Surrogate-model predictions

Within ML-estimated r2SCAN+rVV10, cubic ScPdSb(100) on top of cubic CdTe(100) is found to have a work of separation per unit area of 1.43 J m⁻².
Pm-3m LaPd3(110) on P63/mmc Mg(10-11) was studied in ML-estimated r2SCAN+rVV10, where its work of separation per unit area equals 2.95 J m⁻².
Within ML-estimated r2SCAN+rVV10, orthorhombic CrB(111) on top of rhombohedral KLaTe2(0001) (remark: this method failed a lab check: work of separation) is found to have a work of separation per unit area of 0.45 J m⁻².
cubic YPt3(100) on top of orthorhombic BaB2Se6(001) was studied in ML-estimated r2SCAN+rVV10 (remark: this method failed a lab check: work of separation), where its work of separation per unit area equals 1.33 J m⁻².
orthorhombic ZrGe2(021) on top of Heusler Co2FeSi(110) was studied in ML-estimated r2SCAN+rVV10, where its work of separation per unit area equals 2.9 J m⁻².
Within ML-estimated r2SCAN+rVV10, a Cr(110)/CaF2(110) (fluorite type) stack (remark: this method failed a lab check: a work of adhesion's change between two substrates) is found to have an interface separation energy of 0.84 J m⁻².
L12 CuAu3(110) on top of hexagonal VP(10-10) was studied in ML-estimated r2SCAN+rVV10, where its work of separation per unit area equals 2.13 J m⁻².
Within ML-estimated r2SCAN+rVV10, Pm-3m MgPd(110) on P4/nmm AcOBr(001) (remark: this method failed a lab check: work of separation) is found to have a work of separation per unit area of 0.25 J m⁻².
Cmcm CaAg(010) on I4/mcm Hf2Si(001) was studied in ML-estimated r2SCAN+rVV10, where its work of separation per unit area equals 1.93 J m⁻².
Within ML-estimated r2SCAN+rVV10, cubic ScB12(110) on top of orthorhombic ZrSi(001) is found to have a work of separation per unit area of 3.29 J m⁻².
orthorhombic Cu2SnTe3(121) on top of rhombohedral ZnPtF6(01-12) was studied in ML-estimated r2SCAN+rVV10 (remark: this method failed a lab check: work of separation), where its work of separation per unit area equals 0.63 J m⁻².
cubic Co2MnSi(111) on top of M'-GdTaO4(010) was studied in ML-estimated r2SCAN+rVV10 (remark: this method failed a lab check: work of separation), where its work of separation per unit area equals 1.57 J m⁻².
orthorhombic FeAl3Si2(100) on top of hexagonal Zr(10-11) was studied in ML-estimated r2SCAN+rVV10, where its work of separation per unit area equals 3.51 J m⁻².
Pm-3m FeNi3(100) on Fd-3m C(110) was studied in ML-estimated r2SCAN+rVV10 (remark: this method failed a lab check: work of separation), where its work of separation per unit area equals 4.69 J m⁻².
orthorhombic Ag3Sn(100) on top of α-Ti3AlC2(0001) was studied in ML-estimated r2SCAN+rVV10, where its work of separation per unit area equals 3.56 J m⁻².
Within ML-estimated r2SCAN+rVV10, P-31c Ti6O(10-10) on Cmc21 Si2N2O(110) (remark: this method failed a lab check: work of separation) is found to have a work of separation per unit area of 3.69 J m⁻².